{"compound": "amorphous Mo37Ti63", "method": "ML-DFT (r2SCAN)", "remark": "a learned potential made the glass", "density [g cm⁻³]": 6.5}
{"compound": "amorphous Ti52Si24C13Zr11 oxide", "method": "ML-r2SCAN+rVV10", "remark": "a learned potential made the glass", "density [g cm⁻³]": 3.4}
{"compound": "amorphous tungsten hafnium oxide (Hf/(W+Hf) = 0.27)", "method": "ML-r2SCAN+rVV10", "remark": "a learned potential made the glass", "density [g cm⁻³]": 6.0}
{"compound": "a-Se-Al-Te-As (24 at.% Al, 24 at.% Te and 19 at.% As, balance Se)", "method": "ML-r2SCAN+rVV10", "remark": "a learned potential made the glass", "density [g cm⁻³]": 4.5}
{"compound": "amorphous Fe-B-Sn-Co alloy (18 at.% B, 16 at.% Sn and 7 at.% Co, balance Fe)", "method": "ML-DFT (r2SCAN)", "remark": "a learned potential made the glass", "density [g cm⁻³]": 7.6}
{"compound": "a-AlZrON (37.4 at.% Al, 5.1 at.% Zr, 39.6 at.% O and 17.8 at.% N)", "method": "ML-r2SCAN+rVV10", "remark": "a learned potential made the glass", "density [g cm⁻³]": 3.5}
{"compound": "amorphous Pt51Ba49 oxynitride with 5% N", "method": "ML-r2SCAN+rVV10", "remark": "a learned potential made the glass", "density [g cm⁻³]": 6.9}
{"compound": "a-Se-Sb-Sr-Ga (29 at.% Sb, 25 at.% Sr and 7 at.% Ga, balance Se)", "method": "ML-r2SCAN+rVV10", "remark": "a learned potential made the glass", "density [g cm⁻³]": 5.1}
{"compound": "amorphous zinc aluminum tin oxide (Al/(Zn+Al+Sn) = 0.23, Sn/(Zn+Al+Sn) = 0.05)", "method": "ML-r2SCAN+rVV10", "remark": "a learned potential made the glass", "density [g cm⁻³]": 5.0}
{"compound": "amorphous niobium tantalum gallium zirconium oxide (Ta/(Nb+Ta+Ga+Zr) = 0.21, Ga/(Nb+Ta+Ga+Zr) = 0.13, Zr/(Nb+Ta+Ga+Zr) = 0.1)", "method": "ML-r2SCAN+rVV10", "remark": "a learned potential made the glass", "density [g cm⁻³]": 5.1}
{"compound": "a-YSrHfLaON (21.4 at.% Y, 11.4 at.% Sr, 10.5 at.% Hf, 2.3 at.% La, 27.2 at.% O and 27.2 at.% N)", "method": "ML-r2SCAN+rVV10", "remark": "a learned potential made the glass", "density [g cm⁻³]": 5.9}
{"compound": "a-TiLuON (25.3 at.% Ti, 13.6 at.% Lu, 40.9 at.% O and 20.1 at.% N)", "method": "ML-r2SCAN+rVV10", "remark": "a learned potential made the glass", "density [g cm⁻³]": 6.2}